ML-HSE06+SOC gives the interface of GaP0.625Sb0.375 with InAs0.1875P0.8125, strained to In0.75Al0.25P (001) (remark: this method failed a lab check) a hole barrier from the first layer into the second of 0.48 eV. ML-HSE06+SOC predicts that In0.25Al0.75N/In0.125Ga0.875N on Al0.375Ga0.625N(0001) (remark: this method failed a lab check) has a hole barrier from the first layer into the second of -0.34 eV. ML-HSE06+SOC gives the interface of Al0.8125Ga0.1875As with Al0.625Ga0.375As0.5625Sb0.4375, strained to GaAs (001) (remark: this method failed a lab check) a hole barrier from the first layer into the second of -0.81 eV. ML-HSE06+SOC gives Al0.75Ga0.25P/AlP on AlAs0.0625P0.9375(001) (remark: this method failed a lab check) a hole barrier from the first layer into the second of 0.16 eV.